Surrogate-model predictions

Formula	Functional	Remark	Work of separation W_sep [J m⁻²]
orthorhombic perovskite SrRuO3 (010)/hexagonal Zr5Ge3 (10-10) interface	ML-predicted r²SCAN+rVV10	-	4.8
Fd-3m MgCu2(100) on Fm-3m MgS(100)	ML-predicted r²SCAN+rVV10	this method failed a lab check: work of separation	0.8
P-3m1 MgBe2N2(10-11) on I41/amd CaCrO4(101)	ML-predicted r²SCAN+rVV10	-	1.2
cubic V3Ge (100)/TiSi2 (111) [Fddd] interface	ML-predicted r²SCAN+rVV10	-	3.8
TiSi2 (010) [Cmcm]/orthorhombic Cu2SnTe3 (010) interface	ML-predicted r²SCAN+rVV10	-	1.4
CsCl-type LiTl (110)/fcc Au (111) interface	ML-predicted r²SCAN+rVV10	-	1.9
orthorhombic Cr3C2 (101)/hexagonal CrSb (10-10) interface	ML-predicted r²SCAN+rVV10	-	2.6
tetragonal NbPd3 (001)/orthorhombic RuB2 (100) interface	ML-predicted r²SCAN+rVV10	-	4.5